According to ML-r2SCAN with hybrid band edges, amorphous Hf0.8Ga0.2O1.9/InAs (remark: a learned potential made the glass; this method failed a lab check) has an electron barrier of 3.21 eV. According to ML-r2SCAN+rVV10 with HSE06 band edges, Pt(100) [Fm-3m]/YCuS2(001) [Pnma] (remark: this method failed a lab check) has an electron barrier of 1.26 eV.